ML-r2SCAN+rVV10 with HSE06 band edges gives a N(Te) center in MoTe2 in P-6m2 (remark: further charges may be stable) a (0/−) level's depth below the conduction band minimum of 0.63 eV.

ML-r2SCAN shifted to the HSE06 gap gives AlNbO4 in C2 a theoretical maximum power conversion efficiency of a 0.5 μm thick solar cell from direct absorption of 0.1 %.